- Ti4CN (space group No. 74): ML-DFT (PBEsol) resistivity at 300 K 35.6 μΩ cm
- Li2La3Al17Cu48Pd3 (space group No. 6), paired Pd-on-Al and Al-on-Pd antisites, charge: 0: ML-DFT (r2SCAN) energy to exchange two nearby atoms 0.16 eV
- single-layer SnSe in contact with Re (10-10): ML-r2SCAN+rVV10 unrelaxed work of separation 3.33 J/m²
- MgCd7Zn8Se8S8 (space group No. 1): ML-DFT (r2SCAN) mean lattice thermal conductivity with one isotope of each element at 300 K by the Boltzmann equation in r2SCAN 5.7 W/(m K)